Surrogate-model predictions

ML-r²SCAN+rVV10 predicts that the F-43m BP(100)/Fm-3m Li₃Sb(100) interface has a W_sep of 1.71 J/m2.
ML-r²SCAN+rVV10 gives the Fm-3m Co₂FeGa(100)/Fm-3m Li₂O(111) interface (remark: this method failed a lab check: work of separation) a W_sep of 1.03 J/m2.
ML-r²SCAN+rVV10 gives Fm-3m VN(100) on Pm-3m Cu3Au(100) a W_sep of 2.07 J/m2.
ML-r²SCAN+rVV10 gives the P6₃/mmc Cd(0001)/Cmcm YSi(010) interface a W_sep of 1.54 J/m2.
ML-r²SCAN+rVV10 predicts that the Fm-3m YSb(100)/F-43m ScAuSn(100) interface (remark: this method failed a lab check: work of separation) has a W_sep of 1.93 J/m2.
ML-r²SCAN+rVV10 predicts that the Pnma SnS(100)/P6₃22 BaAl₂O₄(0001) interface has a W_sep of 0.62 J/m2.
ML-r²SCAN+rVV10 gives the I4/mmm NbGa₃(112)/P6₃/mmc LiO(0001) interface (remark: this method failed a lab check: work of separation) a W_sep of 0.81 J/m2.
ML-r²SCAN+rVV10 predicts that the Fm-3m SrCl₂(110)/I23 Bi₁₂SiO₂₀(110) interface has a W_sep of 0.77 J/m2.
ML-r²SCAN+rVV10 gives the Fm-3m Pd(110)/P6/mmm TiB₂(0001) interface a W_sep of 5.8 J/m2.
ML-r²SCAN+rVV10 gives I4/mmm Pt2Si(112) on P213 RuSi(110) (remark: this method failed a lab check: work of separation) a W_sep of 3.19 J/m2.
ML-r²SCAN+rVV10 gives VC(110) (rock salt type) covered by Zr(0001) (remark: this method has passed no lab check, and failed one on pairs that react) a W_sep of 5.7 J/m2.
ML-r²SCAN+rVV10 gives the Fd-3m LuIr₂(100)/P6₃/mmc Ru(10-10) interface a W_sep of 4.41 J/m2.
ML-r²SCAN+rVV10 predicts that Fm-3m Al(111) on Pm-3m LuPd(100) has a W_sep of 2.85 J/m2.
ML-r²SCAN+rVV10 gives Pnma NiSi(011) on Pm-3m FeNi3(100) a W_sep of 3.87 J/m2.
ML-r²SCAN+rVV10 gives Fd-3m ZnCr2O4(100) on F-43m CdSe(100) a W_sep of 1.78 J/m2.
ML-r²SCAN+rVV10 predicts that Cmcm BaPd(111) on P-6m2 WN(10-10) has a W_sep of 1.57 J/m2.
ML-r²SCAN+rVV10 predicts that the Fm-3m Cu(111)/Pnma SrCaSi(100) interface (remark: this method failed a lab check: work of separation) has a W_sep of 1.35 J/m2.
ML-r²SCAN+rVV10 predicts that the P6₃/mmc WSe₂(0001)/Fm-3m ZrO₂(111) interface has a W_sep of 0.36 J/m2.
ML-r²SCAN+rVV10 predicts that the P6₃/mmc V₂AlC(0001)/P6₂22 NbSi₂(10-11) interface has a W_sep of 4.55 J/m2.
ML-r²SCAN+rVV10 gives Pna21 CdP2(100) on P-4m2 AlGaAs2(100) [zincblende (110)] a W_sep of 1.05 J/m2.
ML-r²SCAN+rVV10 gives Fm-3m ZrN(100) on R3m NiS(10-11) a W_sep of 2.06 J/m2.
ML-r²SCAN+rVV10 gives the Pm-3m LaPb₃(100)/Pm-3m PbTiO₃(100) interface (remark: this method failed a lab check: work of separation) a W_sep of 1.4 J/m2.
ML-r²SCAN+rVV10 predicts that the Fm-3m Ca(111)/P6₃/mmc Dy(10-11) interface has a W_sep of 1.35 J/m2.
ML-r²SCAN+rVV10 predicts that the Pm-3m NdCd(110)/Pm-3m NdZn(100) interface has a W_sep of 2.22 J/m2.
ML-r²SCAN+rVV10 gives C2/m CuAl(001) on Pm-3m NbO(100) a W_sep of 2.91 J/m2.
ML-r²SCAN+rVV10 predicts that the Pm-3m VIr₃(111)/Fm-3m Au(100) interface has a W_sep of 3.29 J/m2.
ML-r²SCAN+rVV10 predicts that P63/mmc Ti2GaN(0001) on P63/mmc MgMoN2(0001) (remark: this method failed a lab check: work of separation) has a W_sep of 2.45 J/m2.
ML-r²SCAN+rVV10 gives the Fm-3m DyH₂(111)/P6₃mc ZnS(10-10) [4H polytype] interface (remark: this method failed a lab check: work of separation) a W_sep of 1.24 J/m2.
ML-r²SCAN+rVV10 gives the Pm-3m HoMg(100)/P4₂/nmc HfO₂(100) interface (remark: this method failed a lab check: work of separation) a W_sep of 2.03 J/m2.
ML-r²SCAN+rVV10 predicts that the Pnma LaInO₃(110)/P6₃/mmc WSe₂(0001) interface has a W_sep of 0.4 J/m2.
ML-r²SCAN+rVV10 gives Pm-3m FeNi3(100) on P6422 TaSi2(10-11) a W_sep of 4.86 J/m2.
ML-r²SCAN+rVV10 predicts that the Pnma TiSi(110)/Fm-3m SnF₃(110) interface (remark: this method failed a lab check: work of separation) has a W_sep of 1.52 J/m2.